All results below come from a machine-learned surrogate that estimates what the named method would give; none is a calculation or measurement. Some random noise has been added.

According to ML-hybrid DFT (HSE06), the pairing energy (energy cost of separating the pair) for neutral pair from neutral constituents for a molybdenum atom occupying a gallium lattice site adjacent to a sodium atom occupying a gallium lattice site (Mo_{Ga}–Na_{Ga}) in beta-gallium sesquioxide equals 3.0 eV.
The entry for the complex formed by substitutional manganese on the zinc site and a zinc monovacancy (MnZn–VZn) in zinc-blende ZnS records the ML-hybrid DFT (HSE06) association energy (neutral pair from neutral constituents, positive if bound) as about 3.58 eV.
The ML-hybrid DFT (HSE06) result for the pair binding energy for neutral pair from neutral constituents (energy cost of separating the pair) of a Ru interstitial defect next to substitutional Sr on the Sn site in α-tin monoxide (P4/nmm, No. 129) is about 0.4 eV.
Note on Sn on a host lattice site at the interface of Si(100) with an overlayer of Ca (fcc) (remark: an idealized interface): interfacial dopant segregation energy with ML-DFT (r2SCAN) is -1.4 eV.
For the binding energy (neutral defects, > 0 is attractive) for the (H_Ge + Ru_i) complex in zinc-blende Si0.5Ge0.5 (alloy in an ordered configuration), the ML-hybrid DFT (HSE06) value is about 3.46 eV.
Our ML-DFT (r2SCAN) estimate of the impurity-modified work of separation for the Cu(001)-on-Si2N2O(010) interface carrying N impurities at 9.9e14 cm⁻² (remark: not checked against measurements) is 0.7 J m⁻².
In the ML-hybrid DFT (HSE06) description of the complex formed by a Cl atom occupying an As lattice site and a S atom occupying an As lattice site in zinc-blende BAs, the association energy (positive if bound) for neutral pair from neutral constituents is 0.9 eV.
Applied to the N interstitial at the plane of contact between amorphous Dy0.9Si0.1O1.55 and SiGe(100) (remark: an idealized interface; a learned potential made the glass), ML-DFT (r2SCAN) gives the energy of segregation (dopant at the optimal interface site minus dopant in the semiconductor) as -1.2 eV.
